Surrogate-model predictions

When Ba at a site normally held by Hf directly beside the Cr_i defect in monoclinic HfO2 is calculated with estimated HSE06, the stabilization energy of the pair in Ba_Hf(-2) + Cr_i(+2) → Ba_Hf–Cr_i(0) is 1.5 eV.

We ran ML-predicted HSE06 on In substituting for Hf adjacent to Si at a site normally held by Hf in HfZrO4 (Pc) (an ordered alloy) and found that its binding energy of the neutral pair is 0.82 eV.

When a nearest-neighbor pair of substitutional Zn on the Zr sublattice and a Ga atom occupying a Zr site in monoclinic ZrO2 (P21/c) is calculated with ML-estimated HSE06, the binding energy for Ga_Zr(0) + Zn_Zr(0) → Ga_Zr–Zn_Zr(0) is 1.15 eV.

When the O_i defect immediately neighbouring C occupying one O site in hexagonal La2O3 is calculated with surrogate HSE06, the binding energy (positive if they attract) (C_O(+6) + O_i(-2) → C_O–O_i(+4)) is 3.69 eV.